Machine-learning estimates, not calculations

1. wurtzite AlN, Cl substituting for N next to a Nb_Al substitution: surrogate HSE06 binding energy for all-neutral constituents 2.03 eV
2. silicon, Sc_Si-Sn_Si complex: surrogate HSE06 complex binding energy, Sc_Si(0) + Sn_Si(0) → Sc_Si–Sn_Si(0) 0.25 eV
3. 3C-SiC, chlorine at a carbon site next to cobalt substituting for silicon: ML-estimated HSE06 (remark: shallow levels aren't counted) location of ε(+1/0) above the valence band edge 2.19 eV
4. monoclinic HfO2 (space group P21/c), extra Co atom between lattice sites paired with substitutional N on the O site at nearest-neighbour distance: ML-predicted HSE06 binding energy (attraction positive) for N_O(+4) + Co_i(+2) → N_O–Co_i(+6) -1.16 eV
5. hexagonal GaN, substitutional W on the Ga sublattice next to interstitial H: ML-estimated HSE06 binding energy, neutral complex from neutral partners 1.85 eV
6. monoclinic Ga2O3, Ca on Ga's site next to Si on Ga's site: estimated HSE06 Fermi-level-dependent binding energy at mid-gap 0.56 eV
7. tetragonal SrTiO3 (space group I4/mcm), first-neighbour pair formed by substitutional Sb on the Ti site and W substituting for Sr: ML-predicted HSE06 (remark: shallow levels aren't counted) ε(+3/+2) − E_V 2.96 eV
8. α-Al2O3, Be_Al-H_i pair: ML-HSE06 stabilization energy of the pair in Be_Al(+1) + H_i(+1) → Be_Al–H_i(+2) 0.38 eV
9. HfSiO4 (space group I41/amd), C in place of one Si atom next to Cd on the Si site: ML-predicted HSE06 binding energy (positive if they attract) (Fermi level at mid-gap) 0.62 eV
10. zinc-blende GaSb (space group F-43m), Na at a Ga site next to Ta at a Ga site: surrogate HSE06 binding energy with the Fermi level at mid-gap 0.03 eV
11. baddeleyite (ZrO2), rhenium on the zirconium site next to an extra, interstitial lithium atom: ML-HSE06 equilibrium binding energy at mid-gap -0.17 eV
12. HfZrO4 (space group Pc), As in place of one O atom paired with a La atom occupying a Zr site, an ordered alloy: surrogate HSE06 binding energy for all-neutral constituents 2.42 eV